Task: estimate the ML-r²SCAN with HSE06's shift result for amorphous Si43Ge29Na20B8 oxide (remark: a learned potential made the glass; this method failed a lab check).
Answer: predicted Tauc band gap 5.29 eV

Q: What does ML-r²SCAN with HSE06's shift give for amorphous 57.5Al2O3–42.5BaO (mol%) (remark: a learned potential made the glass; this method failed a lab check)?
A: The predicted Tauc band gap is 5.44 eV.

Q: What does ML-r²SCAN with HSE06's shift give for amorphous 28.1Ta2O5–42.5ZrO2–20.5HfO2–8.9Lu2O3 (mol%) (remark: a learned potential made the glass; this method failed a lab check)?
A: The predicted Tauc band gap is 4.86 eV.

Task: estimate the ML-r²SCAN with HSE06's shift result for amorphous La52Co27Hf21 oxynitride with 5% N (remark: a learned potential made the glass; this method failed a lab check).
Answer: predicted Tauc band gap 3.99 eV

Task: estimate the ML-r²SCAN with HSE06's shift result for amorphous 83.9HfO2–7.5Al2O3–8.6MgO (mol%) (remark: a learned potential made the glass; this method failed a lab check).
Answer: predicted Tauc band gap 5.57 eV

Task: estimate the ML-r²SCAN with HSE06's shift result for amorphous Sr84Ag16 oxynitride with 28% N (remark: a learned potential made the glass; this method failed a lab check).
Answer: predicted Tauc band gap 2.26 eV

Q: What does ML-r²SCAN with HSE06's shift give for amorphous Fe63Ca37 oxide (remark: a learned potential made the glass; this method failed a lab check)?
A: The predicted Tauc band gap is 4.14 eV.

Task: estimate the ML-r²SCAN with HSE06's shift result for amorphous 69Y2O3–31La2O3 (mol%) (remark: a learned potential made the glass; this method failed a lab check).
Answer: predicted Tauc band gap 5.12 eV

Q: What does ML-r²SCAN with HSE06's shift give for amorphous Si66Mg26P8 oxide (remark: a learned potential made the glass; this method failed a lab check)?
A: The predicted Tauc band gap is 6.61 eV.

Task: estimate the ML-r²SCAN with HSE06's shift result for amorphous 44HfO2–34ZrO2–22TiO2 (mol%) (remark: a learned potential made the glass; this method failed a lab check).
Answer: predicted Tauc band gap 4.37 eV

Task: estimate the ML-r²SCAN with HSE06's shift result for amorphous Hf0.77Y0.17Si0.06O1.209N0.47 (remark: a learned potential made the glass; this method failed a lab check).
Answer: predicted Tauc band gap 3.78 eV

Task: estimate the ML-r²SCAN with HSE06's shift result for amorphous 47.9La2O3–20.2Al2O3–31.9TiO2 (mol%) (remark: a learned potential made the glass; this method failed a lab check).
Answer: predicted Tauc band gap 4.78 eV

Task: estimate the ML-r²SCAN with HSE06's shift result for amorphous Al66Nb19Si15 oxide (remark: a learned potential made the glass; this method failed a lab check).
Answer: predicted Tauc band gap 4.52 eV

Q: What does ML-r²SCAN with HSE06's shift give for amorphous 51.5Sc2O3–48.5TeO2 (mol%) (remark: a learned potential made the glass; this method failed a lab check)?
A: The predicted Tauc band gap is 4.03 eV.

Task: estimate the ML-r²SCAN with HSE06's shift result for amorphous 39HfO2–37PbO–24BaO (mol%) (remark: a learned potential made the glass; this method failed a lab check).
Answer: predicted Tauc band gap 3.15 eV

Task: estimate the ML-r²SCAN with HSE06's shift result for amorphous 95.8MgO–4.2Nb2O5 (mol%) (remark: a learned potential made the glass; this method failed a lab check).
Answer: predicted Tauc band gap 4.36 eV

Task: estimate the ML-r²SCAN with HSE06's shift result for amorphous Ge49Sb26Se25 (remark: a learned potential made the glass; this method failed a lab check).
Answer: predicted Tauc band gap 0.34 eV

Q: What does ML-r²SCAN with HSE06's shift give for amorphous 39.7Ta2O5–25.6La2O3–23.1ZrO2–11.6TeO2 (mol%) (remark: a learned potential made the glass; this method failed a lab check)?
A: The predicted Tauc band gap is 4.69 eV.

Q: What does ML-r²SCAN with HSE06's shift give for amorphous 29Al2O3–54.2WO3–16.8SrO (mol%) (remark: a learned potential made the glass; this method failed a lab check)?
A: The predicted Tauc band gap is 4.49 eV.

Task: estimate the ML-r²SCAN with HSE06's shift result for amorphous Si63Cu21Zr16 oxynitride with 40% N (remark: a learned potential made the glass; this method failed a lab check).
Answer: predicted Tauc band gap 3.71 eV

Task: estimate the ML-r²SCAN with HSE06's shift result for amorphous Sb25Si21Te48S6 (remark: a learned potential made the glass; this method failed a lab check).
Answer: predicted Tauc band gap 0.94 eV

Task: estimate the ML-r²SCAN with HSE06's shift result for amorphous Sb18Se45Te37 (remark: a learned potential made the glass; this method failed a lab check).
Answer: predicted Tauc band gap 0.76 eV

Q: What does ML-r²SCAN with HSE06's shift give for amorphous Sb46Se48Te6 (remark: a learned potential made the glass; this method failed a lab check)?
A: The predicted Tauc band gap is 1.01 eV.

Q: What does ML-r²SCAN with HSE06's shift give for amorphous B53Te21Al16P10 oxide (remark: a learned potential made the glass; this method failed a lab check)?
A: The predicted Tauc band gap is 4.42 eV.